Estimates, from a fitted model

# ML-estimated band gap [eV]
TaAlBa4O8, 4.25
InMgS4Sc, 2.69
KBiW2S8, 1.63
Lu2SrSe4, 2.32
CsSr2H3Se4O14, 4.87
SrCd0.2AgP0.8, 1.23
Zr0.04Ti0.96O2, 3.19
AgSeO4, 1.20
Zn0.95Mn0.05Te, 2.30
orthorhombic Eu5Ge2As6 (Pbam), 0.69
Sr2TiGe2O8, 4.34
MgMoS4, 2.33
CsRuSe2I8, 1.06
ordered TbBr0.5I0.5O, 4.62
Nd2Te2.8W1.2O11, 3.44
EuLa0.3Sm0.7CuS3, 1.74
ZnSeCH4N, 3.43
YCsGeS4, 3.26
LaHgBTe4, 1.14
Li0.4Na0.6InSe2, 2.58
Cs0.01K3.99CoO3, 1.55
Sr2Ge2Se3O15, 4.65
AgBi0.27Sb0.73Te2, 0.26
AuNa6NCl6, 2.80
CsPbBr1.36Cl1.64, 2.64
Hg3Se0.1S1.9Cl2 (I213), 2.76
V2LiPS10, 1.44
Cd0.75Ca0.25O, 2.75
GdCu2C2S6F3, 2.55
Be1.2Ba1.8Ta2Se9, 1.46
Sc2VS0.05O4.95, 1.49
Ga2Te2.04Se0.96, 1.26